Surrogate-model predictions

ML-predicted r2SCAN+rVV10 run on film of hexagonal Hf5Al3N(10-10) on monoclinic ZrMo2O8(001) (remark: this method failed a lab check: work of separation) finished: interfacial work of separation = 2.7 J m-2
ML-predicted r2SCAN+rVV10 run on Pb(111) bonded to YAlO3(100) (orthorhombic perovskite structure) (remark: this method failed a lab check: a work of adhesion's change between two substrates) finished: interfacial work of separation = 0.6 J m-2
ML-predicted r2SCAN+rVV10 run on film of hexagonal MoS2(0001) on hexagonal K3P(10-10) finished: interfacial work of separation = 0.5 J m-2
ML-predicted r2SCAN+rVV10 run on film of cubic Ti3InN(100) on cubic LiH(100) (remark: this method failed a lab check: work of separation) finished: interfacial work of separation = 1.8 J m-2
ML-predicted r2SCAN+rVV10 run on Cmcm ZrTe5(010) on Cmce Ga(001) finished: interfacial work of separation = 0.4 J m-2
ML-predicted r2SCAN+rVV10 run on film of cubic HgF2(100) on orthorhombic RuAs2(101) finished: interfacial work of separation = 2.1 J m-2
ML-predicted r2SCAN+rVV10 run on film of cubic Au(100) on cubic BaNbO3(100) finished: interfacial work of separation = 1.9 J m-2
ML-predicted r2SCAN+rVV10 run on K(110) on Ga2O3(11−20) (corundum structure) (remark: this method failed a lab check: a work of adhesion's change between two substrates) finished: interfacial work of separation = 1.1 J m-2
ML-predicted r2SCAN+rVV10 run on Pm-3m SmRh(100) on I41/amd Mo2N(001) finished: interfacial work of separation = 3.9 J m-2
ML-predicted r2SCAN+rVV10 run on La(001) bonded to YB-terminated YB2(11−21) (aluminium diboride structure) (remark: this method has passed no lab check, and failed one on pairs that react) finished: interfacial work of separation = 2.3 J m-2
ML-predicted r2SCAN+rVV10 run on CuAu(101) bonded to NbN(110) (rock salt structure) (remark: this method has passed no lab check, and failed one on pairs that react) finished: interfacial work of separation = 2.8 J m-2
ML-predicted r2SCAN+rVV10 run on film of cubic Nb3Au(100) on tetragonal CuAu(001) finished: interfacial work of separation = 4.3 J m-2